Within ML-r²SCAN, Cu2Ir2La3Si4 (Immm) is found to have a compression modulus of 116 GPa.
Rb2TiTe2S (P-1) was studied in ML-HSE06, where its predicted band gap equals 1.7 eV.
Within ML-r2SCAN+rVV10 with HSE06 band edges, Sb on Sn's site in CdSnP2 (I-42d) (in the growth that favours it most) (remark: further charges may be stable) is found to have an energy of defect formation with the Fermi level at the gap centre of 0.8 eV.
Within ML-HSE06 with spin–orbit coupling, the In0.1875Al0.8125As0.875Sb0.125–Ga0.1875Al0.8125Sb heterointerface, strained to InP (001) (remark: this method failed a lab check) is found to have an electron barrier from In0.1875Al0.8125As0.875Sb0.125 into Al0.8125Ga0.1875Sb of 0.1 eV.